ML estimates for known or invented materials:

formula  theory  remark  EWF [eV]
Fe3Os on amorphous Al2O3  ML-DFT (r2SCAN)  a learned potential made the glass; this method failed a lab check  4.48
crystalline IrMoN<sub>2</sub>/amorphous HfO<sub>2</sub> gate stack  ML-DFT (r2SCAN)  a learned potential made the glass; this method failed a lab check  4.47
Sb<sub>3</sub>Zr/amorphous ZrO<sub>2</sub> gate stack  ML-DFT (r2SCAN)  a learned potential made the glass; this method failed a lab check  4.25
BaW/amorphous Al<sub>2</sub>O<sub>3</sub> gate stack, with 7 interfacial O atoms per nm²  ML-DFT (r2SCAN)  a learned potential made the glass; this method failed a lab check  3.15
crystalline HfNi on amorphous Al2O3  ML-DFT (r2SCAN)  a learned potential made the glass; this method failed a lab check  3.72
Hf<sub>3</sub>Sb/amorphous HfO<sub>2</sub> gate stack, with 4.5 interfacial O atoms per nm²  ML-DFT (r2SCAN)  a learned potential made the glass; this method failed a lab check  3.53
crystalline Zr<sub>3</sub>AlC<sub>4</sub>/amorphous Al<sub>2</sub>O<sub>3</sub> gate stack, with 2 interfacial O atoms per nm²  ML-DFT (r2SCAN)  a learned potential made the glass; this method failed a lab check  3.41
crystalline In<sub>3</sub>NbC<sub>4</sub>/amorphous ZrO<sub>2</sub> gate stack  ML-DFT (r2SCAN)  a learned potential made the glass; this method failed a lab check  3.92
crystalline TiPb/amorphous HfO<sub>2</sub> gate stack  ML-DFT (r2SCAN)  a learned potential made the glass; this method failed a lab check  3.75
crystalline Au<sub>3</sub>TiN<sub>4</sub>/amorphous HfO<sub>2</sub> gate stack  ML-DFT (r2SCAN)  a learned potential made the glass; this method failed a lab check  4.44
SrBa3 on amorphous ZrO2  ML-DFT (r2SCAN)  a learned potential made the glass; this method failed a lab check  3.56
crystalline W3Mo on amorphous HfSiO4  ML-DFT (r2SCAN)  a learned potential made the glass; this method failed a lab check  4.32